Values estimated by a neural network (not calculations):

ML-r²SCAN gives the (10-14) B6Ba2CdSe12 surface (space group #148) (from the bulk band edges) a conduction band minimum below the vacuum level of 3.5 eV.

ML-r²SCAN predicts that AgMg30O32Y (space group #123) has a conduction-band density-of-states effective mass of 0.4 m0.

ML-r²SCAN gives C5GaPbSc5Ta2 (space group #115) an elastic constant C12 of 72 GPa.

ML-r²SCAN gives Ca8Cr4Mo3Ta3 (space group #191) a R(550 nm) of 52 %.